# Learned estimates of DFT results for possibly hypothetical materials (not calculations)

We ran ML-DFT-HSE06 on C4H12O3P2 (C2/c, No. 15) and found that its static dielectric constant ε_0 is 3.85.

When CsCaF3 (I4/mcm, No. 140) is calculated with ML-r2SCAN and HSE06, the static dielectric constant ε_0 is 8.2.

We ran ML-r2SCAN+U and HSE06 on BaZnAlCl7 (P21/c) and found that its static dielectric constant ε_0 is 6.7.

We ran ML-DFT-HSE06 on Ra2Li2TbYO6 (C2/m, No. 12) and found that its static dielectric constant ε_0 is 21.7.